Calculated results with some random noise added

According to approximate HSE06, N on P's site next to Sn on In's site in zinc-blende InP has a binding energy (positive if they attract) (between neutral defects) of 0.01 eV.

At the approximate HSE06 level, substitutional magnesium on the hafnium sublattice next to an extra, interstitial hydrogen atom in Hf0.5Zr0.5O2 in hafnia's polar orthorhombic form, with Hf and Zr in alternate (001) planes (remark: the host may rearrange around Mg_Hf–H_i(+1); the host may rearrange around Mg_Hf(0)) shows a binding energy of the complex formed via Mg_Hf(0) + H_i(+1) → Mg_Hf–H_i(+1) of 1.18 eV.

According to approximate HSE06, the V_Si-F_i pair in zinc-blende SiGe (an ordered alloy) (remark: v_Si–F_i(-1) can rearrange into a lower defect; F_i can rearrange into a lower defect) has a fixed-charge binding energy (q = -1) of 0.94 eV.

According to approximate r2SCAN, the interstitial B atom [+1] in Si (space group Fd-3m) (diamond-cubic) has a rate-limiting migration barrier (in all three dimensions) of 0.65 eV.

At the approximate HSE06 level, Ge on the Si sublattice immediately neighbouring Al substituting for Si in β-Si3N4 (space group P63/m) shows a binding energy (positive if they attract) (Al_Si(-1) + Ge_Si(0) → Al_Si–Ge_Si(-1)) of 0.05 eV.

According to approximate HSE06, Sc on Hf's site next to a vacancy of O in monoclinic HfO2 has a location of ε(-1/-2) above the valence band edge of 6.27 eV.

According to approximate HSE06, substitutional Si on the Al sublattice next to the O vacancy in rhombohedral perovskite LaAlO3 has a defect-pair binding energy for Si_Al(+1) + v_O(+1) → Si_Al–v_O(+2) of -0.2 eV.

At the approximate HSE06 level, O substituting for F next to the F vacancy in cubic CaF2 (remark: the host may rearrange around O_F–v_F(+2); the host may rearrange around O_F(+2)) shows a binding energy when E_F lies at the host's own trapped hole's level of -0.68 eV.

According to approximate HSE06, an empty O lattice site adjacent to Hf substituting for La in A-La2O3 (remark: a level of Hf_La(0) may be missing) has a binding energy in the neutral charge state of 0.22 eV.

According to approximate HSE06, the Ge-on-Al substitution adjacent to the Mg_Al substitutional defect in wurtzite AlN (space group P63mc) has a E_C − ε(+1/0) of 4.88 eV.

At the approximate HSE06 level, the Nb_Ti substitutional defect paired with Mg occupying one Ti site at nearest-neighbour distance in anatase TiO2 shows a binding energy (positive if they attract) (between neutral defects) of 2.67 eV.

At the approximate HSE06 level, a V_O vacancy beside an Al atom occupying a Zn site in wurtzite ZnO (space group P63mc) shows a transition level below conduction band (+3/+1) of 1.62 eV.